{"formula": "amorphous 81.6TeO₂-11.7Nb₂O₅-6.7WO₃ (mol%)", "xc": "ML-r2SCAN+rVV10", "remark": "a learned potential made the glass", "formation energy per atom [eV/atom]": -1.57}
{"formula": "monoclinic Ta₂O₅(100)/hexagonal MoTe₂(0001) junction", "xc": "ML-r2SCAN+rVV10 with HSE06 band edges", "valence band offset Ev(Ta₂O₅) − Ev(MoTe₂) [eV]": -3.43}
{"formula": "CaNi₆F₁₂", "sg": "R-3m", "xc": "ML-hybrid DFT (HSE06)", "ion-clamped dielectric constant": 2.45}
{"formula": "Hg₂Ge₂AsSb₃", "sg": "C2", "case": "diffusion of interstitial Hg, ion charge: 2, path: the easiest", "xc": "ML-HSE06 on a learned potential's paths", "migration energy barrier [eV]": 0.51}
{"formula": "Ni(111)/Nb-terminated Nb₂AlC(0001) interface", "xc": "ML-r2SCAN+rVV10", "remark": "this method failed a lab check", "W_sep [J/m^2]": 5.38}
{"formula": "Al₄In₈C₃Se₈S₄", "sg": "Cmc2₁", "case": "(C_S + S_C) defect complex, charge: 0", "xc": "ML-DFT (r2SCAN)", "formation energy of a close antisite pair [eV]": 2.73}
{"formula": "LaVTe₂S₂", "sg": "Pccm", "xc": "ML-r2SCAN+rVV10", "shear elastic modulus [GPa]": 19.4}
{"formula": "Ga₆W₁₁Te₅Se₆S₁₇", "sg": "P3", "case": "neutral V(Ga), in the gallium-rich limit", "xc": "ML-r2SCAN+rVV10", "formation energy E_f [eV]": 2.58}